ML-HSE06 + spin-orbit coupling gives the InAlP (25% In)/InAlAs (87.5% In) interface on GaAs(001) (remark: this method failed a lab check) a conduction-band edge of In$_{0.875}$Al$_{0.125}$As above that of In$_{0.25}$Al$_{0.75}$P of -0.38 eV. ML-HSE06 + spin-orbit coupling gives the GeSn (6.25% Sn)/Si$_{0.78125}$Ge$_{0.15625}$Sn$_{0.0625}$ interface on Ge(110) (remark: this method failed a lab check) a conduction-band edge of Si$_{0.78125}$Ge$_{0.15625}$Sn$_{0.0625}$ above that of Ge$_{0.9375}$Sn$_{0.0625}$ of -0.19 eV. ML-HSE06 + spin-orbit coupling gives the InAs/In$_{0.3125}$Al$_{0.25}$Ga$_{0.4375}$As interface on GaAs(110) (remark: this method failed a lab check) a conduction-band edge of In$_{0.3125}$Al$_{0.25}$Ga$_{0.4375}$As above that of InAs of 0.62 eV. ML-HSE06 + spin-orbit coupling predicts that the AlAsSb (93.75% Sb)/InGaAs (87.5% In) interface on ZnTe(001) (remark: this method failed a lab check) has a conduction-band edge of In$_{0.875}$Ga$_{0.125}$As above that of AlAs$_{0.0625}$Sb$_{0.9375}$ of -1.37 eV. ML-HSE06 + spin-orbit coupling gives the Hg$_{0.125}$Cd$_{0.875}$S$_{0.125}$Te$_{0.875}$/CdMgTe (81.25% Cd) interface on CdTe(110) (remark: this method failed a lab check) a conduction-band edge of Cd$_{0.8125}$Mg$_{0.1875}$Te above that of Hg$_{0.125}$Cd$_{0.875}$S$_{0.125}$Te$_{0.875}$ of 0.53 eV. ML-HSE06 + spin-orbit coupling gives the ZnSe/In$_{0.25}$Ga$_{0.75}$As$_{0.375}$P$_{0.625}$ interface on ZnS(110) (remark: this method failed a lab check) a conduction-band edge of In$_{0.25}$Ga$_{0.75}$As$_{0.375}$P$_{0.625}$ above that of ZnSe of -0.13 eV. ML-HSE06 + spin-orbit coupling predicts that the In$_{0.1875}$Ga$_{0.8125}$As$_{0.625}$P$_{0.375}$/Si interface on Ge$_{0.90625}$Sn$_{0.09375}$(001) (remark: this method failed a lab check) has a conduction-band edge of Si above that of In$_{0.1875}$Ga$_{0.8125}$As$_{0.625}$P$_{0.375}$ of -0.66 eV. ML-HSE06 + spin-orbit coupling predicts that Si0.5Ge0.5/Al0.875Ga0.125P0.625Sb0.375 on Si0.72Ge0.28(001) (remark: this method failed a lab check) has a conduction-band edge of Al$_{0.875}$Ga$_{0.125}$P$_{0.625}$Sb$_{0.375}$ above that of Si$_{0.5}$Ge$_{0.5}$ of -0.08 eV. ML-HSE06 + spin-orbit coupling gives the InAs/AlGaSb (25% Al) interface on InP(110) (remark: this method failed a lab check) a conduction-band edge of Al$_{0.25}$Ga$_{0.75}$Sb above that of InAs of 0.85 eV. ML-HSE06 + spin-orbit coupling predicts that AlAs0.75P0.125Sb0.125/GaAs0.0625Sb0.9375 on GaAs(001) (remark: this method failed a lab check) has a conduction-band edge of GaAs$_{0.0625}$Sb$_{0.9375}$ above that of AlAs$_{0.75}$P$_{0.125}$Sb$_{0.125}$ of 0.20 eV. ML-HSE06 + spin-orbit coupling gives Hg0.375Cd0.1875Mg0.4375Se/Zn0.6875Cd0.1875Mg0.125Se on Zn0.375Cd0.625Se(001) (remark: this method failed a lab check) a conduction-band edge of Zn$_{0.6875}$Cd$_{0.1875}$Mg$_{0.125}$Se above that of Hg$_{0.375}$Cd$_{0.1875}$Mg$_{0.4375}$Se of 0.62 eV. ML-HSE06 + spin-orbit coupling predicts that the InGaAs (12.5% In)/Al$_{0.3125}$Ga$_{0.6875}$As$_{0.25}$P$_{0.75}$ interface on In$_{0.875}$Al$_{0.125}$P(001) (remark: this method failed a lab check) has a conduction-band edge of Al$_{0.3125}$Ga$_{0.6875}$As$_{0.25}$P$_{0.75}$ above that of In$_{0.125}$Ga$_{0.875}$As of 0.34 eV. ML-HSE06 + spin-orbit coupling predicts that the InAlP (81.25% In)/In$_{0.3125}$Al$_{0.25}$Ga$_{0.4375}$As interface on InP(110) (remark: this method failed a lab check) has a conduction-band edge of In$_{0.3125}$Al$_{0.25}$Ga$_{0.4375}$As above that of In$_{0.8125}$Al$_{0.1875}$P of -0.22 eV. ML-HSE06 + spin-orbit coupling predicts that the Mg$_{0.125}$Cd$_{0.125}$Zn$_{0.75}$O/AlGaN (25% Al) interface on ZnO(0001) (remark: this method failed a lab check) has a conduction-band edge of Al$_{0.25}$Ga$_{0.75}$N above that of Mg$_{0.125}$Cd$_{0.125}$Zn$_{0.75}$O of 0.74 eV. ML-HSE06 + spin-orbit coupling predicts that the AlPSb (81.25% Sb)/AlGaSb (37.5% Al) interface on Zn$_{0.125}$Cd$_{0.875}$Se(001) (remark: this method failed a lab check) has a conduction-band edge of Al$_{0.375}$Ga$_{0.625}$Sb above that of AlP$_{0.1875}$Sb$_{0.8125}$ of 0.16 eV. ML-HSE06 + spin-orbit coupling gives the InGaSb (6.25% In)/Hg$_{0.375}$Cd$_{0.625}$S$_{0.625}$Te$_{0.375}$ interface on InAs(001) (remark: this method failed a lab check) a conduction-band edge of Hg$_{0.375}$Cd$_{0.625}$S$_{0.625}$Te$_{0.375}$ above that of In$_{0.0625}$Ga$_{0.9375}$Sb of -0.72 eV.